Learned estimates of DFT results for materials that may not exist (not simulated directly):

ML-r2SCAN+rVV10 run on rhombohedral Ni₃AuBi₈ [R3̄, no. 148] finished: rms Fermi velocity = 5.77 ×10⁵ m/s
ML-r²SCAN run on orthorhombic Ca₂Pt₃Au [Fmmm, no. 69] finished: rms Fermi velocity = 5.19 ×10⁵ m/s